Machine-learning estimates (not first-principles results).

According to ML-r2SCAN, KGeSb (R3m) (at 300 K) has a lattice thermal conductivity κ_L for 100 nm grains of 2.02 W/(m·K).
According to ML-r2SCAN+rVV10, BaLaIr2Sn2 (P4mm) has an estimated electronic band gap E_g with SOC included of 0.00 eV.
At the ML-r2SCAN level, TiTc2Mn (F-43m) shows an imaginary dielectric function ε_2 (interband only) at 1.25 eV of 46.7.
At the ML-HSE06 level, BiCr7Si8O28 (P1) shows an estimated smallest direct gap of 3.71 eV.